Estimated by a model fitted to DFT

compound, symmetry, system, theory, remark, result
4H-SiC, -, Si–As defect pair (Si_i–As_Si), ML-HSE06, shallow levels aren't counted, (0/1-) defect level above the top of the valence band 2.52 eV
LiTaO3, R3c, "Sn migration by the interstitial mechanism, rhombohedral, charge +4", ML-r2SCAN, -, migration barrier 2.51 eV
ZnO, P63mc, "C migration by the vacancy mechanism, wurtzite, on O's site, paired with a vacancy of O, charge -2", ML-estimated r2SCAN, -, migration barrier 2.73 eV
sinoite (Si2N2O), -, Mn–C defect pair (Mn_Si–C_O), ML-estimated HSE06, shallow levels aren't counted, (1-/2-) defect level above the top of the valence band 4.1 eV